Compound  Space group  System  Functional  Defect formation enthalpy ΔH_f [eV]
HfPb4O10  P-1  neutral O vacancy, O-rich  ML-r²SCAN  1.3